Estimated by a model fitted to DFT

- Fm-3m LaTe(100) on P63mc MgTe(10-10): ML-predicted r²SCAN+rVV10 (remark: this method failed a lab check: work of separation) work of separation (WoS) 0.5 J m-2
- Sc(0001) on top of NaF(110): ML-predicted r²SCAN+rVV10 (remark: this method failed a lab check: a work of adhesion's change between two substrates) interfacial cleavage energy 0.99 J m-2